ML-HSE gives BaSr2F [Fd-3m] an estimated band gap E_g of 0.00 eV.
ML-HSE predicts that TaI2Cl2 [Immm] has an estimated band gap E_g of 2.04 eV.
ML-HSE gives MgCdSi2As4 [I-4] an estimated band gap E_g of 1.85 eV.
ML-HSE predicts that Pd3(PO4)2·8H2O [C2/m] has an estimated band gap E_g of 3.60 eV.
ML-G0W0 with spin-orbit coupling gives Pd2GaAlGe4Ir4Te6 [P21] an estimated band gap E_g of 0.78 eV.
ML-HSE gives K4BaSi2HgS8 [C2] an estimated band gap E_g of 3.36 eV.
ML-HSE predicts that Cu2In2SeS3 [C2] has an estimated band gap E_g of 1.09 eV.
ML-HSEsol predicts that Ca5Zn12GaSb12 [P-31m] has an estimated band gap E_g of 0.00 eV.